Crystal	Functional	Remark	Effective work function [eV]
crystalline Ti3Zr on amorphous Al2O3	ML-r2SCAN	a learned potential made the glass; this method failed a lab check	3.6
crystalline TaCrC2 on amorphous Al2O3 with 2 O/nm² between them	ML-r2SCAN	a learned potential made the glass; this method failed a lab check	5.0
BiOs on top of a-HfO2, with 4.5 interfacial O atoms per nm²	ML-r2SCAN	a learned potential made the glass; this method failed a lab check	4.8
Sb3Hf on top of a-Al2O3	ML-r2SCAN	a learned potential made the glass; this method failed a lab check	4.5
AlNb on top of a-Al2O3, with 2 interfacial O atoms per nm²	ML-r2SCAN	a learned potential made the glass; this method failed a lab check	4.0
crystalline NiN on amorphous HfO2	ML-r2SCAN	a learned potential made the glass; this method failed a lab check	4.5
Bi3Tl on top of a-SiO2	ML-r2SCAN	a learned potential made the glass; this method failed a lab check	3.9
Sn3Ru on top of a-Al2O3	ML-r2SCAN	a learned potential made the glass; this method failed a lab check	4.3
Tc3Y on amorphous HfSiO4 with 7 O/nm² between them	ML-r2SCAN	a learned potential made the glass; this method failed a lab check	4.0
Zr3Co on top of a-ZrO2	ML-r2SCAN	a learned potential made the glass; this method failed a lab check	3.7
crystalline Al3Mo on top of a-ZrO2, with 4.5 interfacial O atoms per nm²	ML-r2SCAN	a learned potential made the glass; this method failed a lab check	3.7
CoTa on top of a-SiO2	ML-r2SCAN	a learned potential made the glass; this method failed a lab check	4.0
crystalline Ti3Ta on top of a-Al2O3, with 2 interfacial O atoms per nm²	ML-r2SCAN	a learned potential made the glass; this method failed a lab check	3.8
Tc3Ta on amorphous Al2O3	ML-r2SCAN	a learned potential made the glass; this method failed a lab check	4.1
largely disordered Ca3Ba on amorphous Al2O3 with 2 O/nm² between them	ML-r2SCAN	a learned potential made the glass; this method failed a lab check	3.1
crystalline Nb3MoN4 on top of a-SiO2	ML-r2SCAN	a learned potential made the glass; this method failed a lab check	3.8
CoSb on top of a-HfSiO4	ML-r2SCAN	a learned potential made the glass; this method failed a lab check	4.9
crystalline Ta3WN4 on top of a-Al2O3, with 7 interfacial O atoms per nm²	ML-r2SCAN	a learned potential made the glass; this method failed a lab check	5.7
crystalline Hf3VN4 on amorphous ZrO2 with 2 O/nm² between them	ML-r2SCAN	a learned potential made the glass; this method failed a lab check	3.6
crystalline AlIr on amorphous HfO2	ML-r2SCAN	a learned potential made the glass; this method failed a lab check	4.1
RhMo on top of a-HfSiO4	ML-r2SCAN	a learned potential made the glass; this method failed a lab check	4.5
NbCu on amorphous HfO2	ML-r2SCAN	a learned potential made the glass; this method failed a lab check	3.9
crystalline Cr3V on top of a-HfO2	ML-r2SCAN	a learned potential made the glass; this method failed a lab check	3.9
crystalline Zr3WC4 on top of a-SiO2	ML-r2SCAN	a learned potential made the glass; this method failed a lab check	3.8